ML-DFT (r2SCAN) gives Ag2Sc2TiS6 [P-31m] an electron effective mass along c of 1.67 mₑ.